Machine-learning estimates, not calculations

BAsO₄(100) covered by Ti₅Al₂C₃(0001)
functional: estimated r²SCAN+rVV10
remark: this method failed a lab check: work of separation
ideal work of separation (W_sep): 4 J m-2